Estimates, from a fitted model

Table. ML-estimated forbidden gap [electron-volts].
Ga0.96Sb1.04Te0.3: 0.60
SrHgSi$_{0.15}$Sn$_{0.85}$Se$_4$: 2.1
Cd$_9$Zn$_4$Ti$_2$Rb$_6$O$_{20}$: 2.9
HfHg2O4: 3.1
Ag0.96Cu0.04BiP2Se6: 1.4
Sr2CdSe3: 2.6
BiCa$_2$VSe$_6$: 0.8
SnMgNa$_2$S$_4$: 2.9
HBr$_3$O$_8$: 4.2
Mo$_2$Ga$_{12}$Ca$_3$Ba$_3$O$_{28}$: 4.0
orthorhombic Ba$_{2.97}$Ca$_{0.03}$Er$_2$P$_4$S$_{16}$ (No. 60): 3.3
Ca6Mg2Bi2Sb3: 0.78
Eu$_{0.9}$Ba$_{0.1}$Sm$_2$S$_4$: 1.7
Cd$_2$Eu$_2$SiAs$_4$: 0.75
Cd12Si17(B4O29)2: 5.4
K$_2$Ge$_{0.02}$S$_{0.98}$: 1.9